Approximate values from a learned model for materials that may not exist (not first-principles results)

Pmc21 InGaN2(100) [wurtzite (11-20)] on R-3m SrZrN2(10-14)
functional: ML-r2SCAN+rVV10 with HSE06 band edges
valence band offset ΔEv (positive if lower in the substrate): -0.29 eV

PrN (100) [Fm-3m] deposited on HgCdTe2 (001) [P-4m2] [zincblende (100)]
functional: ML-r2SCAN+rVV10 with HSE06 band edges
remark: 4f levels left out
valence band offset ΔEv (positive if lower in the substrate): 0.10 eV

CdSe (10-10) [P63mc] deposited on ZnS (100) [F-43m], lattice match 2
functional: ML-r2SCAN+rVV10 with HSE06 band edges
valence band offset ΔEv (positive if lower in the substrate): 0.39 eV

F-43m CdTe(110) on I41/amd YPO4(100)
functional: ML-r2SCAN+rVV10 with HSE06 band edges
valence band offset ΔEv (positive if lower in the substrate): 3.44 eV